These calculated values have been blurred a little, so none is exact.

Note that the approximate DFT-r2SCAN ΔE relative to the closest pair (lowest found, q = +3, d = 4.34 Å) for Ti on In's site next to a vacancy of O in bixbyite In2O3 (Ia-3) is about 0.3 eV.
As for 1L-SnSe/1L-MoSi<sub>2</sub>N<sub>4</sub> (remark: this method failed a lab check: barrier for holes), the valence band lineup (MoSi<sub>2</sub>N<sub>4</sub> measured from SnSe) with approximate r2SCAN+rVV10 with HSE06 band edges comes out at -1.3 eV.
Based on approximate DFT-r2SCAN, the migration energy in the (1 0 0) plane for interstitial Si (Si<sub>i</sub>) diffusion in zirconia (No. 14, monoclinic, q = +4) is estimated at 2.62 eV.
For the binding energy (neutral pair from neutral constituents, > 0 is attractive) of N on C's site next to S on C's site in 4H-SiC (P63mc), approximate DFT-HSE06 yields about 0.0 eV.
[approximate DFT-r2SCAN] The E<sub>seg</sub> (relative to bulk In<sub>0.5</sub>Ga<sub>0.5</sub>As) for substitutional Be on the Ga or In site at the In<sub>0.5</sub>Ga<sub>0.5</sub>As/InP(001) heterointerface (0.72×10¹⁴ per cm²) is 0.0 eV.
The E<sub>seg</sub> (relative to bulk In<sub>0.5</sub>Ga<sub>0.5</sub>P) for the fluorine interstitial at the interface between In<sub>0.5</sub>Al<sub>0.5</sub>P and the In<sub>0.5</sub>Ga<sub>0.5</sub>P(001) substrate (1.55×10¹⁴ per cm²), according to approximate DFT-HSE06, is -0.7 eV.
The value we adopt for the approximate r2SCAN+rVV10 work of separation without relaxation of PbI<sub>2</sub> monolayer contacted by TiS<sub>2</sub> is 0.60 J m-2.
We consider a nearest-neighbor O<sub>N</sub>–F<sub>O</sub> pair in sinoite (disilicon dinitride oxide) (remark: the host may rearrange around F_O(0)), for which the approximate DFT-HSE06 binding energy (neutral pair from neutral constituents, > 0 is attractive) is about 2.64 eV.
The (+/0) donor level below the conduction band that approximate DFT-HSE06 assigns to a nearest-neighbor Fe<sub>i</sub>–Ge<sub>Si</sub> pair in silicon is about 0.05 eV.
For a nearest-neighbor H<sub>i</sub>–C<sub>As</sub> pair in zinc-blende boron arsenide, the binding energy (C<sub>As</sub>′ + H<sub>i</sub><sup>×</sup> ⇌ (C<sub>As</sub>–H<sub>i</sub>)′, > 0 is attractive) expected from approximate DFT-r2SCAN is 0.81 eV.
The approximate r2SCAN+rVV10 with HSE06 band edges result for the valence band lineup (Sr<sub>4</sub>As<sub>2</sub>O measured from ZnSnF<sub>6</sub>) of I4/mmm Sr4As2O(101) on R-3 ZnSnF6(01-12) is about 5.9 eV.
For a nearest-neighbor Zn<sub>Ga</sub>–Al<sub>Ga</sub> pair in β-gallium oxide, approximate DFT-HSE06 gives the binding energy (Al<sub>Ga</sub><sup>×</sup> + Zn<sub>Ga</sub><sup>×</sup> ⇌ (Al<sub>Ga</sub>–Zn<sub>Ga</sub>)<sup>×</sup>, > 0 is attractive) as 0.29 eV.
Our approximate DFT-r2SCAN estimate of the E<sub>seg</sub> (relative to bulk Si<sub>0.75</sub>Ge<sub>0.25</sub>) for the Na interstitial at the interface between Si<sub>0.75</sub>Ge<sub>0.25</sub> and the Si(001) substrate (0.84×10¹⁴ per cm²) (remark: the alloy is an ordered stand-in) is about 0.03 eV.
With the approximate PBE0 functional, the binding energy (Ta<sub>Hf</sub>′′′ + Y<sub>Hf</sub>′ ⇌ (Ta<sub>Hf</sub>–Y<sub>Hf</sub>)′′′′, > 0 is attractive) for a nearest-neighbor Y<sub>Hf</sub>–Ta<sub>Hf</sub> pair in HZO (No. 7, an ordered alloy) (remark: some electrons of Ta_Hf–Y_Hf(-4) may be the host's own; some electrons of Ta_Hf(-3) may be the host's own) works out to about -0.5 eV.
This section concerns a CoSi<sub>2</sub>/InAlP<sub>2</sub>(110) Schottky contact (remark: this method failed a lab check: a barrier's change between two contacts on one III–V crystal; this method failed a lab check: a barrier's change between two nitrides or other such compounds on Si or Ge), whose φ<sub>Bp</sub> in approximate r2SCAN with HSE06 band edges is about 0.76 eV.
For Hf on Y's site next to N on O's site in cubic Y2O3 (Ia-3) (remark: Hf_Y–N_O(+5) may not be converged), the approximate DFT-HSE06 metastable (5+/4+) transition level above the valence band is about 1.23 eV.
